According to ML-r2SCAN, Fe2CoPd (P4/mmm) has an absorptive part of the interband relative permittivity at 3 eV of 15.7.

At the ML-r2SCAN level, monoclinic Ni₂Ag₅Sc₅ (C2/m, monoclinic) shows an absorptive part of the interband relative permittivity at 3 eV of 11.1.

According to ML-r2SCAN, monoclinic PdAg₄ (C2/m, monoclinic) has an absorptive part of the interband relative permittivity at 3 eV of 6.28.

At the ML-r2SCAN level, tetragonal ordered ScIn₀.₂Ga₀.₈ (P4/mmm, tetragonal) shows an absorptive part of the interband relative permittivity at 3 eV of 14.1.

According to ML-r2SCAN, orthorhombic CaZn₅P₃ (Cmcm, orthorhombic) has an absorptive part of the interband relative permittivity at 3 eV of 17.0.

According to ML-r2SCAN, monoclinic LaCoSi₁₁ (C2/m, monoclinic) has an absorptive part of the interband relative permittivity at 3 eV of 23.7.

According to ML-r2SCAN, tetragonal Ba₃Ag₂Ga (P4/mmm, tetragonal) has an absorptive part of the interband relative permittivity at 3 eV of 7.10.

At the ML-r2SCAN level, hexagonal Sc₅Si₃C (P6₃/mcm, hexagonal) shows an absorptive part of the interband relative permittivity at 3 eV of 12.1.

At the ML-r2SCAN level, IrPd8 (I4/mmm) shows an absorptive part of the interband relative permittivity at 3 eV of 10.8.

At the ML-r2SCAN level, Cr7Te8 (R-3) shows an absorptive part of the interband relative permittivity at 3 eV of 9.7.

At the ML-r2SCAN level, hexagonal Ba₄Mo₃Si₅ (P6̄m2, hexagonal) shows an absorptive part of the interband relative permittivity at 3 eV of 12.4.

At the ML-r2SCAN level, tetragonal Hf₂Nb₂V₈Ag (P4/nmm, tetragonal) shows an absorptive part of the interband relative permittivity at 3 eV of 19.0.

According to ML-r2SCAN, tetragonal TiNbV₆ (P4/mmm, tetragonal) has an absorptive part of the interband relative permittivity at 3 eV of 21.4.

At the ML-r2SCAN level, trigonal Ca₂Pt₁₂Si₇ (P3̄, trigonal) shows an absorptive part of the interband relative permittivity at 3 eV of 12.5.

At the ML-r2SCAN level, tetragonal Hf₃Al₂ (I4/mmm, tetragonal) shows an absorptive part of the interband relative permittivity at 3 eV of 16.4.

According to ML-r2SCAN, Zr2Co2Sn (P42/mnm) has an absorptive part of the interband relative permittivity at 3 eV of 19.2.